Output of a DFT surrogate (not calculations).

According to ML-r2SCAN, V7GeO7F24 [P3m1] has a Young's modulus of 44.0 GPa.

At the ML-HSE06 level, MnGa2O2(VO4) [C2/c] shows an estimated least direct gap of 2.51 eV.